Machine-learning estimates.

1. AlO0.879N0.414 glass: ML-r2SCAN (remark: a learned potential made the glass) predicted gap with tail states 3.0 eV
2. rhombohedral SnIn3Fe3CoO12 (R3, rhombohedral): ML-HSE06 predicted band gap 2.9 eV
3. orthorhombic IrNpS4 (Cccm, orthorhombic): ML-r2SCAN hole mass 2.0 m_e
4. hexagonal In3CoSr3Ge2 (P-62m, hexagonal): ML-r2SCAN bulk modulus 49 GPa
5. tetragonal Zn4PtRh2(001) slab (I4/mmm, tetragonal): ML-r2SCAN surface energy 1.4 J/m2
6. Zr5Ge3/Si(100) Schottky contact, with segregated Ge: ML-r2SCAN interface energy 0.5 J/m²
7. orthorhombic C2FeSn2 (Immm, orthorhombic), neutral Sn-site vacancy (VSn), Sn-rich: ML-r2SCAN defect formation energy 1.2 eV
8. amorphous B69Al16Fe15 oxide: ML-r2SCAN (remark: a learned potential made the glass) static dielectric constant 5.0